1. C₁₄H₁₉NO₃S (P-1): ML-r2SCAN meta-GGA ion-clamped dielectric constant 2.67
2. Gd₂Ni₂O₅ (gadolinium nickel oxide) (P6₃): ML-HSE06, on the structure from r2SCAN+U ε∞ (HSE06) 4.46
3. Cs₂SnGeI₃Br₃ (P2₁/m): ML-r2SCAN meta-GGA ion-clamped dielectric constant 4.74
4. lanthanum hafnium oxide (La₂Hf₂O₇) (Fd-3m): ML-r2SCAN meta-GGA ion-clamped dielectric constant 4.32
5. hexagonal lanthanum orthophosphate: ML-r2SCAN meta-GGA ε∞ (r2SCAN) 2.83
6. Y₂ScSbO₇ (Pbcm): ML-r2SCAN meta-GGA ion-clamped dielectric constant 4.09
7. YMO (YMnO₃) (Pnma): ML-r2SCAN+U and HSE06 ion-clamped dielectric constant 4.93
8. Mn8AlO16 (P4122): ML-r2SCAN+U and HSE06 ion-clamped dielectric constant 5.82
9. Sr₄SbPO (I4mm): ML-HSE06 hybrid DFT ion-clamped dielectric constant 6.56
10. MgNb₂Tl₄S₁₂ (magnesium niobium thallium sulfide) (P2): ML-r2SCAN and r2SCAN+rVV10 ion-clamped dielectric constant 8.3
11. CsTlCaO₃ (cesium thallium calcium oxide) (C2/c): ML-r2SCAN meta-GGA ε∞ (r2SCAN) 4.02
12. ScVN2 (P63/mmc): ML-r2SCAN meta-GGA ε∞ (r2SCAN) 21.7
13. K₃NiH₅ (potassium nickel hydride) (P3₁): ML-HSE06 hybrid DFT ion-clamped dielectric constant 2.89
14. InAl2SbAs2 (Cmc21): ML-r2SCAN meta-GGA ion-clamped dielectric constant 10.2
15. Sc₄Ge₃S₁₂ (R3c): ML-r2SCAN meta-GGA ion-clamped dielectric constant 6.61
16. ZrSn₂F₈ (zirconium tin fluoride) (C2/m): ML-HSE06 hybrid DFT ion-clamped dielectric constant 2.73
17. calcium thiocyanate (Ca(SCN)₂) (C2/c): ML-HSE06 hybrid DFT ion-clamped dielectric constant 3.48
18. strontium magnesium fluoride (SrMgF₄) (Cmc2₁): ML-HSE06 hybrid DFT ion-clamped dielectric constant 2.05
19. C7H8BBrO3 (P-1): ML-HSE06 hybrid DFT ion-clamped dielectric constant 2.78
20. BaIn₂P₂ (barium indium phosphide) (P4₂mc): ML-r2SCAN meta-GGA ion-clamped dielectric constant 10.7
21. Sr₅(AsO₄)₃Br (P-31c): ML-r2SCAN meta-GGA ion-clamped dielectric constant 3.00
22. Dy2PdGeO6 (P-1): ML-r2SCAN meta-GGA ion-clamped dielectric constant 4.89
23. cupric fluoride (CuF₂) (Pbca): ML-r2SCAN and HSE06 ion-clamped dielectric constant 2.58
24. CeCdAsO (P4/nmm): ML-HSE06 hybrid DFT ion-clamped dielectric constant 8.6